Surrogate-model predictions

compound & symmetry & case & functional & binding energy ((Mg$_\text{Hf}$-Cu$_\text{i}$)$^{2+}$ from Mg$_\text{Hf}^{0}$ + Cu$_\text{i}^{2+}$, > 0 is attractive) [eV] \\
\hline
hafnium(IV) oxide & Pca2$_{1}$, No. 29 & Mg–Cu defect pair (Mg$_\text{Hf}$–Cu$_\text{i}$) & ML-HSE06 & 0.9 \\